Surrogate-model predictions

Crystal; Functional; Remark; Result
BaTe(100)/Rb₂O(110) interface; estimated r2SCAN+rVV10; -; work of separation (WoS) 0.6 J m-2
CuPd(110) coating on B-terminated ScB₂(112̄1) (aluminium diboride type); estimated r2SCAN+rVV10; this method has passed no lab check, and failed one on pairs that react; interfacial cleavage energy 4 J m-2